crystal & method & remark & result \\
\hline
a-Ni-Fe-Pb (24 at.% Fe and 8 at.% Pb, balance Ni) & ML-DFT (r2SCAN) & a learned potential made the glass & formation energy 0.11 eV/atom \\
K0.5Na0.5TaO3/potassium tantalate heterojunction on CaHf0.75Ti0.25O3(001) & an ML model of a dielectric-dependent hybrid + spin-orbit coupling & this method failed a lab check & hole barrier from the first layer into the second 0.00 eV \\
two-layer Na2Pt(OH)6 & ML-r²SCAN+rVV10 & this method failed a lab check & work of separation 0.620 J/m² \\
amorphous Si49Ta25Ge26 oxynitride with 29% N & ML-r²SCAN+rVV10 & a learned potential made the glass & Young's modulus 97 GPa \\